Estimates, from a fitted model

Thanks — so Nd3Y5O12 (Ia-3d) has an ML-estimated lattice parameter a of 13.05 ångströms, right?
Using Rb3ZnCl5 (I4/mcm)? Its ML-estimated lattice parameter is 9.2 Å.